A fitted model's guesses for possibly hypothetical materials

ML-r²SCAN run on In-doped Cu at 500 K finished: free energy of segregation to grain boundaries = -0.56 eV
ML-r²SCAN run on Tl-doped Ni at 650 K finished: free energy of segregation to grain boundaries = -0.97 eV
ML-r²SCAN run on Ca-doped Ru at 550 K finished: free energy of segregation to grain boundaries = -1.16 eV
ML-r²SCAN run on La in Ni at 450 K finished: free energy of segregation to grain boundaries = -2.20 eV